Estimated by a model fitted to DFT

hexagonal V2AlC(0001) on top of M-LiTa3O8(010)
functional: surrogate r2SCAN+rVV10
remark: this method failed a lab check: work of separation
ideal work of separation: 2.58 J m-2

Nb(110) on HfGeO4(112) (scheelite structure)
functional: surrogate r2SCAN+rVV10
remark: this method failed a lab check: a work of adhesion's change between two substrates
ideal work of separation: 3.09 J m-2

CsCl-type PrMg(100) on top of tetragonal Ba2OTe(001)
functional: surrogate r2SCAN+rVV10
remark: this method failed a lab check: work of separation
ideal work of separation: 0.43 J m-2

orthorhombic ScAlN2(010) [wurtzite (10-10)] on top of cubic antiperovskite Ca3PN(110)
functional: surrogate r2SCAN+rVV10
ideal work of separation: 1.23 J m-2